Within ML-r²SCAN, TmHfMn8In2 (Cm, #8) is found to have an optical dielectric constant (imaginary part, 633 nm) of 22. Y2Pt2Si (R-3m, #166) was studied in ML-r²SCAN+rVV10, where its optical dielectric constant (imaginary part, 633 nm) equals 16. La14Y2Al8SeO7 (R3, #146) was studied in ML-r²SCAN, where its optical dielectric constant (imaginary part, 633 nm) equals 17. Cu3FeS4 (P3m1, #156) was studied in ML-r²SCAN+rVV10, where its optical dielectric constant (imaginary part, 633 nm) equals 10. Within ML-r²SCAN, MnCu2P (I41/amd, #141) is found to have an optical dielectric constant (imaginary part, 633 nm) of 21. Y2AgPt3Ge4 (P-4m2, #115) was studied in ML-r²SCAN, where its optical dielectric constant (imaginary part, 633 nm) equals 12. Within ML-r²SCAN, YTh2UCu4 (R-3m, #166) is found to have an optical dielectric constant (imaginary part, 633 nm) of 17. Within ML-r²SCAN, Ta2Rh5Ge (P4/mmm, #123) is found to have an optical dielectric constant (imaginary part, 633 nm) of 26. Within ML-r²SCAN, Ba2Pt3AuIn4 (P-4m2, #115) is found to have an optical dielectric constant (imaginary part, 633 nm) of 15. Within ML-r²SCAN+rVV10, Ce2Zr2AsPS4 (P3m1) is found to have an optical dielectric constant (imaginary part, 633 nm) of 6. Zn6Al2CO (Fm-3m, #225) was studied in ML-r²SCAN, where its optical dielectric constant (imaginary part, 633 nm) equals 26. Within ML-r²SCAN, YSc2Mg6 (I-43d) is found to have an optical dielectric constant (imaginary part, 633 nm) of 14. Sr2Pd2Si (Fdd2, #43) was studied in ML-r²SCAN, where its optical dielectric constant (imaginary part, 633 nm) equals 15. Within ML-r²SCAN, Ba3Sr3Mg8Ir2Rh2 (C2/m, #12) is found to have an optical dielectric constant (imaginary part, 633 nm) of 12. SrY3Hf2Sc2 (Fmmm, #69) was studied in ML-r²SCAN, where its optical dielectric constant (imaginary part, 633 nm) equals 16. Within ML-r²SCAN, W2RhCu (Pmm2, #25) is found to have an optical dielectric constant (imaginary part, 633 nm) of 27. Na2Al6Zn3Ag2Pd (P3m1, #156) was studied in ML-r²SCAN, where its optical dielectric constant (imaginary part, 633 nm) equals 23. Mn7V9ZnNi4Pd (F-43m, #216) was studied in ML-r²SCAN, where its optical dielectric constant (imaginary part, 633 nm) equals 28. Within ML-r²SCAN, Ta2Mn5Ga5CoRu (Pbam, #55) is found to have an optical dielectric constant (imaginary part, 633 nm) of 23. Within ML-r²SCAN, AgFe5S8 (F-43m) is found to have an optical dielectric constant (imaginary part, 633 nm) of 13. Sc2Rh3Sn (P63/mmc) was studied in ML-r²SCAN, where its optical dielectric constant (imaginary part, 633 nm) equals 26. Sr5Pt4 (C2/m, #12) was studied in ML-r²SCAN, where its optical dielectric constant (imaginary part, 633 nm) equals 11. Cu3Sn3Sb3Pd13 (P4/nmm, #129) was studied in ML-r²SCAN, where its optical dielectric constant (imaginary part, 633 nm) equals 16. Within ML-r²SCAN, YScCu17 (C2221, #20) is found to have an optical dielectric constant (imaginary part, 633 nm) of 14. La6BiP3Se2 (C2/m, #12) was studied in ML-r²SCAN, where its optical dielectric constant (imaginary part, 633 nm) equals 4. Within ML-r²SCAN, BaSc4Mg5 (P4/mmm, #123) is found to have an optical dielectric constant (imaginary part, 633 nm) of 15. La2Rh3ScAs4 (P-4m2, #115) was studied in ML-r²SCAN, where its optical dielectric constant (imaginary part, 633 nm) equals 13. Within ML-r²SCAN, Zn2OsGa3 (P63/mmc, #194) is found to have an optical dielectric constant (imaginary part, 633 nm) of 17. Within ML-r²SCAN, Y6Cu5Ag (Cmmm, #65) is found to have an optical dielectric constant (imaginary part, 633 nm) of 6. Within ML-r²SCAN, W2RuLa (P4/mmm, #123) is found to have an optical dielectric constant (imaginary part, 633 nm) of 28. Within ML-r²SCAN, ordered Ba0.5Sr0.5Cu2 (Immm, #71) is found to have an optical dielectric constant (imaginary part, 633 nm) of 12. Within ML-r²SCAN, Ca8ZnAl2 (Pmmm) is found to have an optical dielectric constant (imaginary part, 633 nm) of 13.